According to ML-r²SCAN+rVV10, NbSI2 in #163 has a m_h of 3.9 mₑ.
At the ML-HSE06 + spin-orbit coupling level, the AlP0.25Sb0.75/In0.625Al0.125Ga0.25As heterojunction grown on InP(001) (remark: this method failed a lab check) shows a valence-band edge of AlP0.25Sb0.75 above that of In0.625Al0.125Ga0.25As of 0.24 eV.
At the ML-r2SCAN meta-GGA level, the (201) surface of Sr4AlRuO8 in Cmmm (from the bulk band edges) shows an ionization potential of 4.41 eV.
At the ML-r2SCAN meta-GGA level, crystalline TaZrC2 on amorphous ZrO2 (remark: a learned potential made the glass) shows an unrelaxed work of adhesion of 2.06 J m-2.
According to ML-r2SCAN meta-GGA, a Ca2TaN3(111) slab in #63 has an ionization potential of 3.64 eV.
At the ML-HSE06 + spin-orbit coupling level, the Al0.9375Ga0.0625As/Zn0.5Cd0.5Se heterojunction grown on InP(001) (remark: this method failed a lab check) shows a conduction-band edge of Zn0.5Cd0.5Se above that of Al0.9375Ga0.0625As of -0.55 eV.
At the ML model of a dielectric-dependent hybrid + spin-orbit coupling level, β-In0.25Ga1.75O3/β-AlIn0.5Ga0.5O3 on β-Al1.25In0.5Ga0.25O3(001) (remark: this method failed a lab check) shows a valence-band edge of β-In0.25Ga1.75O3 above that of β-AlIn0.5Ga0.5O3 of 0.01 eV.
At the ML-r2SCAN meta-GGA level, a stack with a mixed oxide of vanadium (50%) and tantalum (50%) between amorphous SiO2 and amorphous HfO2 (remark: a learned potential made the glass; this method failed a lab check; the HfO2 is largely crystalline) shows a threshold voltage shift ΔV_th of -0.289 V.
According to ML-r2SCAN meta-GGA, an Ag14ZnSn(001) slab in #38 has an electron work function of 4.33 eV.
At the ML-r²SCAN+U level, SrNiRuO6 in #167 (remark: without LO-TO splitting) shows a highest Γ-point phonon frequency of 712 cm^-1.
According to ML-r²SCAN with HSE06 band edges, C at the O position in Ba2ZrO4 in #139 (remark: further charges may be stable) has an E(0/−) - E_VBM of 2.77 eV.
According to ML-r²SCAN+U, Ba4U2FeCuO12 in #2 has a m_h of 3.6 mₑ.